{"formula": "Bi4C5Hf7", "sg": "#164", "xc": "ML-r²SCAN", "rigidity modulus [GPa]": 37.2}